formula, space group, case, method, remark, result
Nb4CuC2As, P-3, -, ML-r2SCAN, -, mean interband ε2 from 800 to 2500 nm 44.1
monoclinic intermetallic Rh2AlZn8, "C2/m, #12", -, ML-r2SCAN, -, resistivity times mean free path along best axis 11.8 ×10⁻¹⁶ Ω m²
trigonal calcium manganese copper arsenide Ca3Mn2Cu2As4, "P-3m1, #164", -, ML-r²SCAN+rVV10, -, elastic constant (C13) 32 GPa
monoclinic NbSI3, "C2, #5", -, ML-r²SCAN and r²SCAN+rVV10, -, electronic polarisability 27.9 Å³ per formula unit
tetragonal yttrium magnesium iron germanide YMgFeGe2, "I-4m2, #119", -, ML-r2SCAN, -, elastic constant (C12) 50 GPa
rhombohedral lanthanum ruthenium palladium nitride LaRu2PdN, "R3m, #160", -, ML-r2SCAN, -, permittivity at 633 nm (ε2) 21.6
orthorhombic CsBe2SbH2, "Cmcm, #63", -, ML-r2SCAN, -, volume 21.0 Å³ per atom
Nb2O5(100)/Zn(0001) interface, -, -, ML-r²SCAN+rVV10, this method failed a lab check, work of adhesion (at most twice the metal's surface energy) 0.52 J/m²
ZrScPd4Ga2, P-6m2, -, ML-r2SCAN, -, daylight through a 10 nm film 36.7 %
monoclinic MgV2O6(001)/cubic CdSe(110) junction, -, -, ML-r²SCAN+rVV10, -, shortest distance across 2.32 Å
monoclinic lutetium copper tantalum oxide LuCu6Ta7O22, "P2/c, #13", (22-1) slab, ML-r2SCAN, -, predicted gap at face 1.19 eV
BaNiSi, Pnma, -, ML-r2SCAN, -, interband ε2 (1.25 eV) 17.8
triclinic silver chromium oxide Ag3Cr4O8, "P-1, #2", -, ML-r2SCAN, -, cohesive energy 4.82 eV/atom
trigonal intermetallic Cs4ScAu, "P3, #143", -, ML-r2SCAN, -, interband ε2 (0.5 eV) 27.6
hexagonal Sc2O2Se, "P63/mmc, #194", -, ML-r2SCAN, -, elastic constant (C33) 260 GPa
tetragonal Na2Sc6Al6Zn3In, "I4/mcm, #140", -, ML-r2SCAN, -, interband ε2 (1 eV) 36.0